Surrogate-model predictions

Within ML-estimated r2SCAN+rVV10, Cmcm NiB(010) on a Pbam PbZrO₃(001) substrate (remark: this method failed a lab check: work of separation) is found to have an ideal work of separation of 1.71 J/m^2.
Within ML-estimated r2SCAN+rVV10, P6₃/mmc Ru(101̄0) on a C2/m CuAl(112̄) substrate is found to have an ideal work of separation of 4.23 J/m^2.
Fd3̄m Bi₂Ru₂O₇(100) on a Fm3̄m KCl(100) substrate was studied in ML-estimated r2SCAN+rVV10 (remark: this method failed a lab check: work of separation), where its ideal work of separation equals 0.46 J/m^2.
Within ML-estimated r2SCAN+rVV10, P6/mmm YCu₅(112̄1) on a Pm3̄m CsBr(110) substrate (remark: this method failed a lab check: work of separation) is found to have an ideal work of separation of 0.53 J/m^2.
Pt(111) on a ReB₂(101̄0) substrate was studied in ML-estimated r2SCAN+rVV10 (remark: this method has passed no lab check, and failed one on pairs that react), where its ideal work of separation equals 4.61 J/m^2.
P6₃/mmc Tm(101̄1) on a R3̄m MgAl₂Se₄(0001) substrate was studied in ML-estimated r2SCAN+rVV10 (remark: this method failed a lab check: work of separation), where its ideal work of separation equals 1.27 J/m^2.
P4₂/nmc Nb₄O₅(201) on a Fm3̄m Co₂MnSi(111) substrate was studied in ML-estimated r2SCAN+rVV10, where its ideal work of separation equals 2.91 J/m^2.
P-421c Pd4Se(001) on Fm-3m LaN(100) was studied in ML-estimated r2SCAN+rVV10 (remark: this method failed a lab check: work of separation), where its ideal work of separation equals 2.89 J/m^2.
Within ML-estimated r2SCAN+rVV10, R3̄m PtTe(0001) on a Pbam Ru₅Si₃(100) substrate is found to have an ideal work of separation of 2.06 J/m^2.
Pnma PtGe(001) on a Fdd2 Sr₃As₄(110) substrate was studied in ML-estimated r2SCAN+rVV10 (remark: this method failed a lab check: work of separation), where its ideal work of separation equals 1.36 J/m^2.
Within ML-estimated r2SCAN+rVV10, Fm3̄m Rb₂Se(111) on a P4₂/mbc SeO₂(100) substrate is found to have an ideal work of separation of 0.42 J/m^2.
Fm3̄m Pt(111) on a Fddd Sc₂Te₃(001) substrate was studied in ML-estimated r2SCAN+rVV10 (remark: this method failed a lab check: work of separation), where its ideal work of separation equals 1.69 J/m^2.
Cmcm HfSi₂(010) on a P6/mmm LaCu₂(0001) substrate was studied in ML-estimated r2SCAN+rVV10, where its ideal work of separation equals 3.35 J/m^2.
Within ML-estimated r2SCAN+rVV10, I4/mcm CoSn₂(101) on a R3̄m RbDyS₂(101̄1) substrate (remark: this method failed a lab check: work of separation) is found to have an ideal work of separation of 0.53 J/m^2.
Within ML-estimated r2SCAN+rVV10, P4₂/mnm TaO₂(100) on a R3̄m Sr₂NBr(101̄4) substrate (remark: this method failed a lab check: work of separation) is found to have an ideal work of separation of 0.65 J/m^2.
Within ML-estimated r2SCAN+rVV10, Pnma Pd3B(001) on Fd-3m TiW(110) [bcc (110)] is found to have an ideal work of separation of 4.38 J/m^2.
P6/mmm ScB₂(0001) on a C2/m NbAs₂(001) substrate was studied in ML-estimated r2SCAN+rVV10, where its ideal work of separation equals 3.83 J/m^2.
P6₃mc AlN(101̄0) on a Pnma LaLuO₃(111) substrate was studied in ML-estimated r2SCAN+rVV10, where its ideal work of separation equals 1.96 J/m^2.
Within ML-estimated r2SCAN+rVV10, P3̄m1 CaZn₂As₂(101̄1) on a Pnnm OsAs₂(010) substrate is found to have an ideal work of separation of 0.66 J/m^2.
Within ML-estimated r2SCAN+rVV10, Cmcm SrSn(010) on Pm-3m YB6(111) is found to have an ideal work of separation of 0.99 J/m^2.
Within ML-estimated r2SCAN+rVV10, P63/mcm Hf5Si3(0001) on Pnma ZrGe(001) is found to have an ideal work of separation of 3.25 J/m^2.
Within ML-estimated r2SCAN+rVV10, P2₁2₁2₁ Rb₂S₅(001) on a P3₂21 CaIr₂P₂(101̄0) substrate is found to have an ideal work of separation of 1.49 J/m^2.
P6/mmm BaAg₅(101̄0) on a P6₃/mmc BN(0001) substrate was studied in ML-estimated r2SCAN+rVV10 (remark: this method failed a lab check: work of separation), where its ideal work of separation equals 0.47 J/m^2.
Fd3̄m YNi₂(111) on a Fm3̄m Ca(111) substrate was studied in ML-estimated r2SCAN+rVV10, where its ideal work of separation equals 1.83 J/m^2.
P4₂/mnm ZnF₂(110) on a Fm3̄m Ar(111) substrate was studied in ML-estimated r2SCAN+rVV10, where its ideal work of separation equals 0.15 J/m^2.
P-3m1 PtTe2(0001) on P63mc PbI2(0001) was studied in ML-estimated r2SCAN+rVV10 (remark: this method failed a lab check: work of separation), where its ideal work of separation equals 0.2 J/m^2.
I4/mmm VNi₃(112) on a P3₁12 V₆C₅(0001) substrate was studied in ML-estimated r2SCAN+rVV10, where its ideal work of separation equals 5.64 J/m^2.
Within ML-estimated r2SCAN+rVV10, Pm3̄m LuMg(100) on a P1̄ HfZrO₄(001) [baddeleyite (001)] substrate (remark: this method failed a lab check: work of separation) is found to have an ideal work of separation of 3.52 J/m^2.
Within ML-estimated r2SCAN+rVV10, P6̄m2 WC(101̄0) on a Fm3̄m Co(111) substrate is found to have an ideal work of separation of 5.05 J/m^2.
Within ML-estimated r2SCAN+rVV10, R-3 Mo3Te4(01-12) on Pbcn V2C(110) is found to have an ideal work of separation of 3.02 J/m^2.
Within ML-estimated r2SCAN+rVV10, R3̄c LaCuO₃(101̄4) on a Pm3̄m PrHg(110) substrate is found to have an ideal work of separation of 4.51 J/m^2.
Fm3̄m YB₁₂(110) on a Fd3̄m La₂Hf₂O₇(110) substrate was studied in ML-estimated r2SCAN+rVV10 (remark: this method failed a lab check: work of separation), where its ideal work of separation equals 1.6 J/m^2.